Estimates from a network trained on simulations (not simulated directly):

We ran ML-r2SCAN on Y2Pu2P3Os3O23 (space group No. 2) and found that its electron density of states mass is 10 m_e.
When Co2Cr3OF11 (space group No. 71) is calculated with ML-r2SCAN+U, the electron density of states mass is 6 m_e.
When RuZrRb4Cl9F3 (space group No. 107) is calculated with ML-r2SCAN+rVV10, the electron density of states mass is 17 m_e.
We ran ML-r2SCAN on MoSb3(PO4)6 (space group R3) and found that its electron density of states mass is 1.4 m_e.